README: all listed values are machine-learned estimates of what the stated method would give and should not be cited as calculations or measurements. Some random noise has been added.

For Cd(0001) in contact with ZrO2(101) (tetragonal zirconia structure) across an interface containing O impurities at 8.8e14 cm⁻² (remark: this method failed a lab check: a work of adhesion's change between two substrates), the film-substrate work of separation (including relaxation, with the impurity remaining on the surface where it is more stable) at the ML-r2SCAN+rVV10 level of theory is 0.4 J/m².
As for the Zn-on-Si substitution in the interfacial region of RhGa/SiGe(110) (remark: an idealized interface), the segregation energy (energy change on moving the dopant from inside the semiconductor to its most stable interface site) with ML-r2SCAN comes out at about -0.7 eV.
If ML-r2SCAN is used for rock salt-type HfC(001) coated with Ta(110), with H at an areal density of 11.2 nm^-2 at the boundary (remark: not checked against measurements), the resulting relaxed adhesion energy (work per area to split the interface, minimized over which surface keeps the impurity) is 1.9 J/m2.
Within ML-HSE06, the neutral-pair binding energy for a pair of adjacent defects in Si comprising one Ba atom in place of a host Si atom and Cu substituting for Si comes to about 2.3 eV.
The entry for a single Na atom replacing Si with the Ru-on-Si substitution as its nearest neighbour in Si records the ML-HSE06 neutral-state binding energy as about 1.57 eV.
The work of separation after relaxation that ML-r2SCAN+rVV10 assigns to the Cu(111)/ZrO2(-111) (baddeleyite structure) stack with 7.9 B atoms per square nanometre between the layers (remark: this method failed a lab check: a work of adhesion's change between two substrates) is 1.1 J/m².
If ML-HSE06 is used for an extra W atom between lattice sites paired with interstitial Co at nearest-neighbour distance in SnO2 (P42/mnm), the resulting neutral-state binding energy is 0.09 eV.
[ML-r2SCAN+rVV10] The work of separation (relaxed separated slabs minus the joined interface, per unit area, with the impurity on its preferred side) for an interface holding B impurities at 5.1e14 cm⁻² between CoAl(110) and ε-TaN-type TaN(11-20) (remark: this method has passed no lab check, and failed one on pairs that react) is 2.5 J/m².
Question: For the Zn_i defect at the interface of SiGe(001) with an overlayer of Sc5Si3 (remark: an idealized interface), what is the segregation energy in ML-r2SCAN? Answer: -2.4 eV.
Within ML-HSE06, the neutral-state binding energy for an extra Mn atom between lattice sites paired with P at a site normally held by Ge at nearest-neighbour distance in germanium comes to 0.83 eV.
Within ML-HSE06, the binding energy (neutral pair relative to its separate neutral parts, positive if bound) for the first-neighbour pair formed by a single vanadium atom replacing Be and the Ta_Be substitutional defect in wurtzite BeO comes to 1.6 eV.
Using ML-r2SCAN+rVV10, we find that the work of adhesion (energy per area to part the interface into relaxed surfaces, leaving the impurity where the energy is lower) for W(110) deposited over 0.33 ML of Mg on monazite-type LaPO4(010) (remark: this method failed a lab check: a work of adhesion's change between two substrates) is about 1.3 J/m2.
Turning to Mg on a host lattice site at the ReSi (relaxed from COD 4124670)/SiGe(001) interface (remark: an idealized interface), the ML-r2SCAN bulk-to-interface transfer energy (dopant energy at the best interface site minus that in the semiconductor) amounts to about -2.1 eV.
